To the reader: each result here is what a machine-learned model estimates the named functional would give, not a calculation or measurement. Some random noise has been added.

Density functional theory with ML-estimated HSE06 puts the binding energy (neutral pair relative to its separate neutral parts, positive if bound) for Ba occupying one Ga site adjacent to one Br atom in place of a host As atom in In0.5Ga0.5As, with In and Ga in alternate (001) planes (the real alloy is mostly random) at 2.2 eV.
The value we adopt for the ML-estimated HSE06 pair binding energy of a complex of the C_i defect and Se on the C sublattice at nearest-neighbour separation in 3C-SiC (remark: all defects neutral) is 0.64 eV.
For the binding energy of the Ge-on-W substitution with N on the S sublattice as its nearest neighbour in bulk 2H-WS2 (remark: all defects neutral), ML-estimated HSE06 yields 0.1 eV.
For a vacant O site as a nearest neighbour of one Ag atom in place of a host Sn atom in SnO2 (P42/mnm), the pairing energy (isolated neutral defects minus neutral pair, positive if bound) at the ML-estimated HSE06 level of theory is 3.4 eV.
Going by ML-estimated HSE06, the pair binding energy for a pair of adjacent defects in zinc-blende GaSb comprising C at a site normally held by Ga and one Pd atom in an interstitial position (remark: all defects neutral) should be about 0.40 eV.
With exchange and correlation described by ML-estimated HSE06, the pair binding energy for one Si atom in place of a host O atom with a single N interstitial as its nearest neighbour in CeO2 (remark: all defects neutral) is about 2.25 eV.
Going by ML-estimated HSE06, the defect-defect binding energy for a single H interstitial with N at a site normally held by O as its nearest neighbour in hexagonal La2O3 (remark: all defects neutral) should be 4.1 eV.
Here the binding energy (separated minus paired, all defects neutral) for Be on the Ga sublattice with the O_P substitutional defect as its nearest neighbour in GaP (F-43m) is given by ML-estimated HSE06 as 2.18 eV.
Question: For the nearest-neighbour pair of Ca substituting for Al and a single Ni interstitial in θ-Al2O3 (remark: all defects neutral), what is the pair binding energy in ML-estimated HSE06? Answer: about 4.8 eV.
The ML-estimated HSE06 data give the binding energy (separated minus paired, all defects neutral) for a defect pair in α-quartz SiO2 with the C_O substitutional defect next to As at a site normally held by O as about 2.2 eV.
Entry for a complex of Mg at a site normally held by Ga and Ni substituting for Ga at nearest-neighbour separation in GaSb (F-43m): ML-estimated HSE06 binding energy (energy released when two neutral defects form a neutral pair) = 0.6 eV.
For a system consisting of a complex of an interstitial H atom and a single Cu interstitial at nearest-neighbour separation in GaSb (F-43m), the ML-estimated HSE06 binding energy (drop in energy from two distant neutral defects to one neutral pair) is 1.3 eV.
Density functional theory with ML-estimated HSE06 puts the defect-pair binding energy (all species neutral, positive for attraction) for Zn at an interstitial site next to the vanadium-on-Ga substitution in In0.5Ga0.5As, with In and Ga in alternate (001) planes (the real alloy is mostly random) at about 1.0 eV.
The table lists the ML-estimated HSE06 binding energy (neutral pair relative to its separate neutral parts, positive if bound) for a defect pair in rutile GeO2 with a single Ag atom replacing Ge next to C on the O sublattice as 0.9 eV.
In this work, the neutral-state binding energy for a complex of one Cu atom in place of a host Si atom and the H_C substitutional defect at nearest-neighbour separation in 4H-SiC at the ML-estimated HSE06 level is 2.55 eV.
If ML-estimated HSE06 is used for substitutional Te on the O site and As at a site normally held by O side by side in SiO2 (P3221), the resulting neutral-state binding energy is about 0.4 eV.
